Estimates from a network trained on simulations (not first-principles results):

SrScCoSnO6 (P1) / ML-r2SCAN+U and HSE06 / α_e 15.3 Å³ per formula unit
manganese cobalt gold nitride (Mn₂CoAuN) (P4/mmm) / ML-r²SCAN / optical dielectric constant (real part, 633 nm) 4.8
cesium calcium neptunium sulfide (Cs₃Ca₂NpS₆) (C2/m) / ML-r2SCAN+rVV10 / density 4.30 g/cm3
barium magnesium arsenide (BaMg₅As₄) (P-3m1), substitutional carbon impurity at the arsenic site / ML-r2SCAN with HSE06 band edges (remark: further charges may be stable) / acceptor level (0/−1) below E_c 1.30 eV
Pd-Al-Ca compound Pd₉AlCa₂ (P4/mmm) / ML-r²SCAN / lowest bare plasma energy over all polarisations 3.62 eV
bismuth molybdenum oxide (Bi₂Mo₂O₉) (Pbcn), interstitial bismuth, in the growth that favours it most / ML-r2SCAN with HSE06 band edges (remark: further charges may be stable) / formation energy in the +1 charge state with the Fermi level at the valence band maximum 0.49 eV
Mg-Fe-Zn compound Mg₃FeZn₄ (P4/mmm) / ML-r²SCAN / largest sphere-integrated spin magnetic moment 2.89 μB
Sb₁₂MgNi₅ (Immm) / ML-r²SCAN / bulk resistivity times mean free path along the axis where the product is largest 23.0 ×10⁻¹⁶ Ω m²
K₂TiSO₆ (R3) / ML-r²SCAN / bulk modulus of elasticity 52 GPa
Al5O3N3 (Pmm2) / ML-r²SCAN / largest longitudinal piezoelectric charge coefficient 4.4 pC/N
Al0.875Ga0.125As/InP on In0.375Ga0.625As(001) / ML-HSE06 + spin-orbit coupling / estimated E_g(second layer) 1.40 eV
Y-Ho-In-Pt compound Y₅Ho₁₅In₄Pt₁₁ (Pbam) / ML-r²SCAN / interband part of Im ε(ω) at a photon energy of 5 eV 8.14